Estimated by a model fitted to DFT

cubic Na(100) deposited on hexagonal SrAs(101̄0) | estimated r2SCAN+rVV10 (remark: this method failed a lab check: work of separation) | work of separation: 0.74 J m⁻²
orthorhombic NiSi(001) deposited on rhombohedral ScAlCO(011̄2) | estimated r2SCAN+rVV10 (remark: this method failed a lab check: work of separation) | work of separation: 2.06 J m⁻²
tetragonal Ta₂Si(101) deposited on rhombohedral CuGaO₂(011̄2) | estimated r2SCAN+rVV10 (remark: this method failed a lab check: work of separation) | work of separation: 1.71 J m⁻²
cubic InSb(111)A deposited on cubic CdTe(111)A | estimated r2SCAN+rVV10 | work of separation: 0.66 J m⁻²
cubic RuSi(100) deposited on cubic PbS(100) | estimated r2SCAN+rVV10 | work of separation: 1.38 J m⁻²
Fm-3m GeTe(111) on P63mc CdSe(0001)A | estimated r2SCAN+rVV10 | work of separation: 0.51 J m⁻²
cubic LaRu₂(111) deposited on cubic Pd(111) | estimated r2SCAN+rVV10 | work of separation: 3.6 J m⁻²
tetragonal Th₂N₂Te(101) deposited on cubic KF(100) | estimated r2SCAN+rVV10 | work of separation: 0.69 J m⁻²